A H interstitial (H_i) in Nb4Ir5Sb5 (I-4) was studied in ML-DD-RSH-CAM (remark: further charges may be stable), where its trap level Et − Ev (0/1-) equals 1.22 eV.

Zr2Pt9Sb (P4/mmm) was studied in ML-r²SCAN, where its bare plasma frequency ωpl equals 2.22 eV.

The (201) surface of Pd8Sb2Pt (C2/m) was studied in ML-RPBE, where its *OH adsorption energy ΔE from RPBE equals 0.72 eV.

Within ML-r²SCAN+rVV10, CsPbCuS2 (P2) is found to have an estimated band gap Eg of 1.14 eV.

Within ML-r²SCAN+rVV10, Rb2YPuSe4 (P2/m) is found to have a hole effective mass mp* of 1.22 m_e.

Within ML-r²SCAN+U, Ba2FeSeO6 (Pmc2_1) (remark: without LO-TO splitting) is found to have a highest optical phonon frequency at Γ of 740 cm-1.

A vacant As site (VAs) in CdSiAs2 (I-42d) was studied in ML-HSE06 (remark: further charges may be stable), where its trap level Et − Ev (1+/0) equals 0.39 eV.

Within ML-r²SCAN+rVV10, K2TlBr3 (C2/m) is found to have a hole effective mass mp* of 3.6 m_e.

Within ML-r²SCAN, ScNb3O6 (R32) is found to have a conduction-band effective mass of 2.19 m_e.

Within ML-r²SCAN with HSE06's shift, amorphous Si61Ge23Ni16 oxide (remark: a learned potential made the glass; this method failed a lab check) is found to have an estimated Eg (Tauc) of 5.52 eV.

Within ML-HSE06, GeSi2 (P-6m2) is found to have an estimated band gap Eg of 0.95 eV.

Within ML-r²SCAN, a neutral vacant C site (VC) in Hf2TiMo4C5 (C2/m) (C-rich) is found to have a ΔEf of 0.90 eV.

Mg3In2Fe4O12 (P6_3mc) (at 300 K) was studied in ML-r²SCAN, where its kL (no isotope scattering) equals 11.2 W/m·K.

Zr6WGa2 (P-62m) was studied in ML-r²SCAN, where its bare plasma frequency ωpl equals 2.91 eV.

crystalline Nb3W on amorphous SiO2 was studied in ML-r²SCAN (remark: a learned potential made the glass; this method failed a lab check), where its metal gate effective work function equals 4.01 eV.

CaSO4 (I4_1/amd) was studied in ML-r²SCAN, where its modulus of rigidity (G) equals 37.8 GPa.